Machine-learning estimates, not calculations

According to ML-estimated DFT-HSE06, the K(Hf)–Zr(Hf) complex in m-HfO2 has a binding energy (isolated defects minus complex) for K(Hf)⁰ + Zr(Hf)⁰ → (K(Hf)–Zr(Hf))⁰ of 0.02 eV. At the ML-DFT-HSE06 level, the Cu(Ga)–Ge(Ga) complex in zinc-blende GaAs [F-43m, no. 216] shows a binding energy (isolated defects minus complex) for neutral defects of 1.52 eV. According to ML-predicted DFT-HSE06, the Cd(Y)–F(O) complex in cubic Y2O3 [Ia-3, no. 206] (remark: shallow levels aren't counted) has a (0/2-) transition level above the valence band of 5.02 eV. At the ML-predicted DFT-HSE06 level, B-site Ba complexed with vanadium at an interstitial site in h-BN shows a binding energy (isolated defects minus complex) for Ba(B)¹⁻ + vanadium(i)¹⁺ → (Ba(B)–vanadium(i))⁰ of 2.45 eV. At the ML-estimated DFT-HSE06 level, the Fe(Al)–Mo(Al) complex in w-AlN shows a binding energy (isolated defects minus complex) for Fe(Al)⁰ + Mo(Al)¹⁺ → (Fe(Al)–Mo(Al))¹⁺ of 0.19 eV. At the surrogate DFT-HSE06 level, diffusion of interstitial Sb in WSe2 [P63/mmc, no. 194] (bulk 2H, 1+ charge state) shows a migration barrier of 1.14 eV. At the ML-predicted DFT-r2SCAN level, vacancy-mediated Hf diffusion on the Ca sublattice in CaF2 [Fm-3m, no. 225] (fluorite-type, neutral charge state) shows a migration barrier of 2.86 eV. At the estimated DFT-HSE06 level, the Re(Ga)–Li(i) complex in hexagonal GaN shows a binding energy (isolated defects minus complex) for neutral defects of 1.02 eV. At the estimated DFT-HSE06 level, diffusion of interstitial Lu in AlAs [F-43m, no. 216] (zinc-blende, 3+ charge state) shows a migration barrier of 1.75 eV. At the ML-estimated DFT-r2SCAN level, diffusion of interstitial Sn in Al2O3 [C2/m, no. 12] (θ-phase, 2+ charge state) shows a migration barrier of 1.12 eV. According to ML-DFT-HSE06, the P(Hf)–Zr(Hf) complex in hafnon (HfSiO4) has a binding energy (isolated defects minus complex) for P(Hf)³⁻ + Zr(Hf)¹⁻ → (P(Hf)–Zr(Hf))⁴⁻ of -0.4 eV. At the ML-estimated DFT-HSE06 level, the Be(C)–O(i) complex in cubic diamond (C) shows a binding energy (isolated defects minus complex) for E_F at midgap of 1.94 eV. At the ML-predicted DFT-HSE06 level, Zn-site Li complexed with vanadium at an interstitial site in wurtzite ZnO [P63mc, no. 186] shows a binding energy (isolated defects minus complex) for neutral defects of 3.47 eV. At the estimated DFT-HSE06 level, the P(Si)–Cu(i) complex in 4H-SiC [P63mc, no. 186] shows a binding energy (isolated defects minus complex) for neutral defects of 1.35 eV. According to surrogate DFT-HSE06, the Mn(In)–Te(O) complex in bixbyite In2O3 [Ia-3, no. 206] has a binding energy (isolated defects minus complex) for Mn(In)²⁺ + Te(O)²⁺ → (Mn(In)–Te(O))⁴⁺ of 0.36 eV. At the estimated DFT-HSE06 level, N on P's site next to interstitial Cr in zinc-blende InP [F-43m] shows a binding energy (isolated defects minus complex) for N(P)⁰ + Cr(i)¹⁺ → (N(P)–Cr(i))¹⁺ of 0.26 eV. At the ML-estimated DFT-HSE06 level, the Be(Zr)–Y(Zr) complex in HfZrO4 [Pc, no. 7] (chemically ordered alloy) shows a binding energy (isolated defects minus complex) for E_F at the CBM of -0.05 eV. According to surrogate DFT-HSE06, the La(Ga)–Si(O) complex in monoclinic Ga2O3 has a binding energy (isolated defects minus complex) for La(Ga)⁰ + Si(O)¹⁻ → (La(Ga)–Si(O))¹⁻ of -0.02 eV. According to estimated DFT-HSE06, Pd on Si's site next to Sn on Si's site in diamond cubic Si [Fd-3m] (remark: shallow levels aren't counted) has a (1+/0) donor level above the valence band of 0.36 eV. At the ML-predicted DFT-HSE06 level, the Si(Ge)–Fe(i) complex in tetragonal GeO2 shows a binding energy (isolated defects minus complex) for Si(Ge)⁰ + Fe(i)³⁺ → (Si(Ge)–Fe(i))³⁺ of 0.23 eV. According to surrogate DFT-HSE06, the Cl(i)–Fe(i) complex in anatase (TiO2) has a binding energy (isolated defects minus complex) for Cl(i)¹⁻ + Fe(i)¹⁺ → (Cl(i)–Fe(i))⁰ of 0.32 eV. According to estimated DFT-r2SCAN, Pd migration by the interstitial mechanism in ZrSiO4 [I41/amd] (zircon-type, charge +1) has a migration barrier of 0.39 eV. At the ML-DFT-HSE06 level, the Hf(Si)–Na(Si) complex in quartz (SiO2) [P3221, no. 154] shows a binding energy (isolated defects minus complex) for Hf(Si)⁰ + Na(Si)³⁻ → (Hf(Si)–Na(Si))³⁻ of 0.24 eV. According to ML-estimated DFT-HSE06, the Ti(Ga)–Li(i) complex in cubic GaP has a binding energy (isolated defects minus complex) for E_F at the CBM of 0.64 eV.